Estimates for ideal, clean interfaces

Co2MnAl (111) on a TiSi2 (001) [Fddd] substrate
functional: surrogate r2SCAN+rVV10
work of interfacial separation: 4.3 J/m^2

Cu2GeTe3 (121) on a Cu2HgSiTe4 (110) substrate
functional: surrogate r2SCAN+rVV10
remark: this method failed a lab check: work of separation
work of interfacial separation: 0.8 J/m^2

V (110)/molybdenum disilicide-structured WSi2 (110)
functional: surrogate r2SCAN+rVV10
remark: this method has passed no lab check, and failed one on pairs that react
work of separation (WoS): 5 J/m^2

body-centered cubic W (100) on a HfH2 (101) substrate
functional: surrogate r2SCAN+rVV10
work of interfacial separation: 3.9 J/m^2

HfS2 (0001) on a MgH2 (110) substrate
functional: surrogate r2SCAN+rVV10
work of interfacial separation: 0.2 J/m^2

RuO2 (100) on a PrBr3 (10-10) substrate
functional: surrogate r2SCAN+rVV10
remark: this method failed a lab check: work of separation
work of interfacial separation: 0.7 J/m^2

I4/mmm TiAl3(001) on Cmce CoGe2(201)
functional: surrogate r2SCAN+rVV10
work of interfacial separation: 3.3 J/m^2

P-3m1 ZrTe2(0001) on P6/mmm Li3N(10-10)
functional: surrogate r2SCAN+rVV10
remark: this method failed a lab check: work of separation
work of interfacial separation: 0.6 J/m^2

In (001) on an Y2C3 (100) substrate
functional: surrogate r2SCAN+rVV10
work of interfacial separation: 1.6 J/m^2

WC (10-11) on a TiIr3 (100) substrate
functional: surrogate r2SCAN+rVV10
work of interfacial separation: 5.5 J/m^2

Al (110) on a TaN (10-10) [P-6m2] substrate
functional: surrogate r2SCAN+rVV10
work of interfacial separation: 2.2 J/m^2

V3Ge (100) on a hexagonal NbN (10-10) substrate
functional: surrogate r2SCAN+rVV10
work of interfacial separation: 3.1 J/m^2

YGe (001) on a MoSi2 (101) substrate
functional: surrogate r2SCAN+rVV10
work of interfacial separation: 2.2 J/m^2

P63/mmc Tm(0001) on P63/mmc MoTe2(0001)
functional: surrogate r2SCAN+rVV10
remark: this method failed a lab check: work of separation
work of interfacial separation: 1.9 J/m^2

Pm-3m Cu3Au(100) on I4/mcm Hf2Si(211)
functional: surrogate r2SCAN+rVV10
work of interfacial separation: 3.7 J/m^2

YCu5 (11-21) on a TiN (100) substrate
functional: surrogate r2SCAN+rVV10
work of interfacial separation: 1.8 J/m^2

Fm-3m CsF(110) on Fd-3m CoCr2O4(110)
functional: surrogate r2SCAN+rVV10
work of interfacial separation: 0.9 J/m^2

Ta (110) on a MgPdF6 (01-12) substrate
functional: surrogate r2SCAN+rVV10
remark: this method failed a lab check: work of separation
work of interfacial separation: 5.8 J/m^2

TiAl(101) on Al2SiO5(001) (andalusite structure)
functional: surrogate r2SCAN+rVV10
remark: this method failed a lab check: a work of adhesion's change between two substrates
work of separation (WoS): 1.3 J/m^2

RuAl (110) on a MgSc2S4 (100) substrate
functional: surrogate r2SCAN+rVV10
remark: this method failed a lab check: work of separation
work of interfacial separation: 1.6 J/m^2

SrCN2 (01-12) on a Ba2ZnAs2 (010) substrate
functional: surrogate r2SCAN+rVV10
work of interfacial separation: 0.5 J/m^2

RuB2 (001) on a Si (110) substrate
functional: surrogate r2SCAN+rVV10
remark: this method failed a lab check: work of separation
work of interfacial separation: 3.2 J/m^2

CaTi2O4 (010) on a ThN (111) substrate
functional: surrogate r2SCAN+rVV10
work of interfacial separation: 2.5 J/m^2

NbAs (001) on a Cu (111) substrate
functional: surrogate r2SCAN+rVV10
work of interfacial separation: 4 J/m^2